Machine-learning estimates for known or invented materials

Formula & Method & Remark & Static relative permittivity \\
\hline
amorphous Fe90Mg10 oxide & ML-DFT (r2SCAN) & a learned potential made the glass & 14.7 \\